These calculated values have been blurred a little, so none is exact

| compound | symmetry | system | method | result |
|---|---|---|---|---|
| monoclinic ZrO2 | - | H_i-O_i complex | approximate HSE06 | transition level for +1/-1 relative to the VBM 2.5 eV |
| monoclinic HfO2 | P21/c | aluminum at a hafnium site | approximate HSE06 | transition level above valence band (0/-1) 0.52 eV |